crystal  space group  functional  remark  excess of the least direct gap over the band gap by DD-r2SCANH [eV]
Ba8Al3InSb4Se6S18  P1  ML-DD-r2SCANH with spin-orbit coupling  -  0.026
Gd2Sn2O7  Fd-3m  ML-DD-r2SCANH with spin-orbit coupling  -  0.000
TlIn₃O₃(OH)₅Br  Pmn2₁  ML-DD-r2SCANH with spin-orbit coupling  -  0.005
BaAg2SiTe2S2  C2  ML-DD-r2SCANH with spin-orbit coupling  -  0.267
Zn₂TaN₃  Cmc2₁  ML-DD-r2SCANH with spin-orbit coupling  -  0.155
CdB₂Te₄  I4̄  ML-DD-r2SCANH with spin-orbit coupling  -  0.069
pyrochlore Dy₂Sn₂O₇  -  ML-DD-r2SCANH with spin-orbit coupling  4f levels left out  0.000
Mg2TaN3  R3c  ML-DD-r2SCANH with spin-orbit coupling  -  0.206
glaserite-type K₃LuV₂O₈  -  ML-DD-r2SCANH with spin-orbit coupling  -  0.071
BaLuNaSe₃  Cmcm  ML-DD-r2SCANH with spin-orbit coupling  -  0.287
Au₂Mg₁₀Zn₁₃Te₂₄  Pm  ML-DD-r2SCANH with spin-orbit coupling  -  0.004
K₃BAs₂  P4₂/mnm  ML-DD-r2SCANH with spin-orbit coupling  -  0.211
AlGaSeS2  Cmc21  ML-DD-r2SCANH with spin-orbit coupling  -  0.097
BaCaCdP₂  Cmc2₁  ML-DD-r2SCANH  -  0.097
CsRbThO₃  C2/c  ML-DD-r2SCANH with spin-orbit coupling  -  0.070
PrSeF  P4/nmm  ML-DD-r2SCANH  4f levels left out  0.000
Y₅O₄F₇  C2  ML-DD-r2SCANH with spin-orbit coupling  -  0.041
ZrVWBr₃O₅  Pnma  ML-DD-r2SCANH with spin-orbit coupling  -  0.025
Cs₂AgP  Cmcm  ML-DD-r2SCANH with spin-orbit coupling  -  0.063
BaPtO₂  P2₁/m  ML-DD-r2SCANH with spin-orbit coupling  -  0.035
Na₆O(AsO₄)I  P1̄  ML-DD-r2SCANH with spin-orbit coupling  -  0.006
Fr₂MgZnF₆  P4/mmm  ML-DD-r2SCANH with spin-orbit coupling  -  0.298
KTbMg₄Te₆As₆  P2/c  ML-DD-r2SCANH with spin-orbit coupling  4f levels left out  0.068